Task: estimate the ML-r²SCAN result for NiGe/β-Ga2O3 (-201).
Answer: specific interfacial energy 1.50 J/m^2

Q: What does ML-r2SCAN+rVV10 with HSE06 band edges give for P42/mnm RuIn3(001) on F-43m GaP(110), fit 2?
A: The VBM of RuIn3 relative to GaP is 0.64 eV.